CGeS4 in I-4 was studied in ML-DFT-r2SCAN, where its m_n* parallel to the (001) plane equals 0.96 m₀. Within ML-DFT-r2SCAN, Cs2NaLu3Se6O24 in No. 148 is found to have a m_n* parallel to the (001) plane of 0.61 m₀. platinum(II) bromide in No. 166 was studied in ML-r2SCAN+rVV10, where its m_n* parallel to the (001) plane equals 1.26 m₀. Ba5Ca6In4P10 in No. 164 was studied in ML-r2SCAN+rVV10, where its m_n* parallel to the (001) plane equals 0.57 m₀.